Estimates from a network trained on simulations for materials that may not exist:

Within ML-HSE06 hybrid DFT, C11H17N5O (P-1, no. 2) is found to have a high-frequency dielectric constant ε_∞ of 2.70.
Within ML-HSE06 hybrid DFT, Cs2Rb2BeZnTe8 (P-4m2, no. 115) is found to have a high-frequency dielectric constant ε_∞ of 6.23.